compound & theory & result \\
\hline
film of cubic iron monosilicide (110) on cubic gallium phosphide (110) & ML-r2SCAN+rVV10 with HSE06 band edges & valence band discontinuity ΔE$_v$ (positive if higher in FeSi) 0.34 eV \\
V2C on diamond(001) & ML-r²SCAN & specific interface energy γ$_i$ 4.28 J/m^2 \\